These calculated values have been blurred a little, so none is exact

approximate HSE06 hybrid DFT predicts that the complex formed by hafnium-site calcium and oxygen-site nitrogen (CaHf–NO) in monoclinic hafnium(IV) oxide (space group P21/c, No. 14) has a charge-state transition level (2+/1+) referenced to the VBM of 1.94 eV.
approximate HSE06 hybrid DFT predicts that the complex formed by zirconium-site aluminum and zirconium-site aluminum (AlZr–AlZr) in ordered Hf0.5Zr0.5O2 (space group Pc, No. 7) (an ordered alloy) (remark: the host may rearrange around Al_Zr–Al_Zr(0)) has a binding energy Eb for Al_Zr× + Al_Zr× -> (Al_Zr-Al_Zr)× (energy cost of separating the pair) of 1.56 eV.